Estimates from a network trained on simulations for known or invented materials (not simulated directly):

According to ML-r²SCAN, Ba$_{3}$Ga$_{2}$Ge$_{3}$ (Cmcm) has a volume of 29.0 Å³ per atom.
At the ML-r²SCAN+U level, PtCrSbO$_{6}$ (P4$_{2}$nm) shows a volume of 10.7 Å³ per atom.
At the ML-r²SCAN+rVV10 shifted to the HSE06 gap level, K$_{3}$Na$_{3}$Ca$_{4}$Sn$_{5}$Cl$_{24}$ (P$\bar{3}$m1) shows a direct absorption at 589 nm of 0.0 per μm.
According to ML-r²SCAN, V$_{6}$Ni$_{4}$Rh$_{2}$C$_{9}$ (P$\bar{3}$m1) has a lead of parallel spins over the best other order of 0 meV per magnetic atom.
At the ML-r²SCAN+U level, the (1 0 2) CdLa$_{3}$O$_{8}$ surface (P$\bar{1}$) shows a tensile surface stress averaged over directions of 0.80 N/m.
At the ML-r²SCAN+rVV10 level, Ba8Ge4Bi3SbN4 (P21/m) shows an interband ε2 (2 eV) of 8.2.
According to ML-HSE, Li$_{2}$Cu$_{3}$O$_{4}$ (C2/m) has a magnetisation of 0.001 T.
According to ML-r²SCAN+rVV10, BiNb$_{18}$W$_{10}$Te$_{31}$ (P3m1) has a net magnetic moment of 0.000 μB per atom.